bilayer CuF(OH) by ML-r2SCAN+rVV10 (remark: this method failed a lab check) => work of separation 0.862 J/m2
monoclinic ZnH2C4O4 (space group C2/c), point defect Tl_{C} by an ML model of the study of a defect (r2SCAN, against HSE06's band edges) (remark: further charges may be stable) => defect formation energy for a midgap Fermi level, minimized over the allowed atomic chemical potentials 2.75 eV
ScPd on α-Ga2O3(0001) by ML-r2SCAN with HSE06 band edges (remark: this method failed a lab check) => n-SBH 0.00 eV
LuCd2In (space group Fm-3m), (110) surface by ML-r²SCAN => surface energy per unit area 0.83 J/m2
YSb on AlGaAs2(110) by ML-r²SCAN => specific interfacial energy 0.40 J/m2
NaSbO3/SrHfxTi1−xO3 (x = 0.75) heterojunction, pseudomorphic on PrScO3(001) by an ML model of a dielectric-dependent hybrid + spin-orbit coupling (remark: this method failed a lab check) => ΔEv (first layer relative to the second layer) -0.30 eV
Y5Cu8SbP5 (space group R-3m) by ML-GGA-PBEsol => bulk modulus 113 GPa
Ta(Cr) alloy at 650 K by ML-r²SCAN => free energy of grain boundary segregation -0.62 eV
interface between W2B and c-BN(001) by ML-r²SCAN => specific interfacial energy 4.54 J/m2
TiNiSi-type LaPdSn, (101)-oriented surface by ML-RPBE => adsorption energy of OH calculated with the RPBE functional -1.40 eV
tetragonal Pr8YGa (space group P4/mmm), (110)-oriented surface by ML-r²SCAN => surface energy per unit area 0.87 J/m2
cubic Ir (space group Fm-3m), isolated Al solute atom by ML-r²SCAN => solution energy relative to the elemental solute -1.69 eV
cubic Y12Ni6Hg (space group Im-3) by ML-r2SCAN+rVV10 => bulk modulus 61 GPa
hexagonal Co(10-10) on a RbF(100) substrate, coincidence cell 2 by ML-r2SCAN+rVV10 with HSE06 band edges (remark: this method failed a lab check) => n-SBH 2.66 eV
amorphous Si0.17As0.54Te0.23Se0.06 by ML-r2SCAN+rVV10 (remark: a learned potential made the glass) => ΔEf 0.05 eV per atom
single-layer SnSe2/Cr(110) interface by ML-r2SCAN+rVV10 => work of adhesion W_adh for rigid separation 6.41 J/m2
V3Co9Si (space group P63/mmc) by ML-r²SCAN => mean linear CTE at 300 K 10.7 ppm/°C
Mg2Si(110)/GaAs(111)B heterointerface, coincidence cell 2 by ML-r2SCAN+rVV10 with HSE06 band edges => ΔEv (film relative to the substrate) 0.08 eV
amorphous As60Al40 oxynitride with 20% N by an ML model of a learned potential => ρ_mass 3.67 g cm⁻³
single-layer α-In2Se3 (tetrahedral In down)/ZrSiS interface by ML-r2SCAN+rVV10 => work of adhesion W_adh for rigid separation 0.29 J/m2
cubic GeTe(100)/rhombohedral Al2O3(0001) heterointerface, coincidence cell 2 by ML-r2SCAN+rVV10 with HSE06 band edges => ΔEv (film relative to the substrate) 3.41 eV
monoclinic FrIn5S8 (space group C2) by ML-r²SCAN => CBM effective mass 0.254 mₑ
cubic Fr2NaScF6 (space group Fm-3m) by ML-r²SCAN => ε∞ (r2SCAN) 2.39
CaO(100)/PbSe(110) heterointerface, coincidence cell 3 by ML-r2SCAN+rVV10 with HSE06 band edges => ΔEv (film relative to the substrate) -1.66 eV